Machine-learning estimates, not calculations

| Compound | Space group | Case | Method | Remark | Result |
|---|---|---|---|---|---|
| polar orthorhombic HfO2 | - | Te substituting for O and the O monovacancy on neighbouring sites | ML-estimated HSE06 | - | charge-conserving binding energy for Te_O(0) + v_O(+1) → Te_O–v_O(+1) 1.25 eV |
| HfZrO4 | Pc | Na at a site normally held by Zr adjacent to Cu occupying one Zr site, an ordered alloy | estimated HSE06 | - | binding energy (positive if they attract) (between neutral defects) 1.3 eV |
| α-quartz SiO2 | - | K_i-Li_i pair | ML-estimated HSE06 | shallow levels aren't counted | transition level for +2/0 relative to the VBM 5.03 eV |
| Si2N2O | - | interstitial Mn atom carrying total charge +1, orthorhombic | surrogate HSE06 | - | migration barrier 0.34 eV |
| silicon | - | Co_i-Cu_i pair | estimated HSE06 | - | binding energy (positive if they attract) (Co_i(+1) + Cu_i(0) → Co_i–Cu_i(+1)) 0.29 eV |
| β-Ga2O3 | - | complex of a strontium atom occupying a gallium site and zirconium in place of one gallium atom | estimated HSE06 | shallow levels aren't counted | transition level below conduction band (+1/0) 3.58 eV |
| bulk 2H-MoS2 | - | nearest-neighbor pair of a C_i interstitial and a Zn_Mo substitution | ML-predicted HSE06 | shallow levels aren't counted | transition level above valence band (0/-1) 0.45 eV |
| GaN | - | Cd atom at an interstitial site with charge +2, wurtzite | surrogate r2SCAN | - | migration barrier 0.96 eV |
| diamond | - | Bi at a site normally held by C next to Si at a site normally held by C | ML-estimated HSE06 | shallow levels aren't counted | +1/0 level, VBM-referenced 3.25 eV |
| α-Al2O3 | - | interstitial Au, q = +3 | surrogate r2SCAN | - | migration barrier 2.83 eV |
| hexagonal La2O3 | - | interstitial Na adjacent to one N atom in place of a host O atom | estimated HSE06 | shallow levels aren't counted | E(+5/+3) − E_VBM 1.64 eV |
| cubic Sc2O3 | Ia-3 | Al_Sc substitution paired with Be on the Sc site | surrogate HSE06 | - | neutral-state association energy 0.36 eV |
| SnO | P4/nmm | migration of interstitial Ti, tetragonal, charge +1 | ML-estimated r2SCAN | - | migration barrier 0.95 eV |
| bixbyite In2O3 | - | Li on In's site next to interstitial O | surrogate HSE06 | - | neutral complex dissociation energy 2.46 eV |
| monoclinic ZrO2 | - | Lu_Zr substitution next to a Mn atom occupying a Zr site | ML-estimated HSE06 | - | binding energy (attraction positive) for Lu_Zr(-1) + Mn_Zr(0) → Lu_Zr–Mn_Zr(-1) 0.12 eV |
| beta-Si3N4 | - | one Cd atom in place of a host Si atom immediately neighbouring Na substituting for Si | surrogate HSE06 | - | complex binding energy, Cd_Si(-2) + Na_Si(-2) → Cd_Si–Na_Si(-4) -1.25 eV |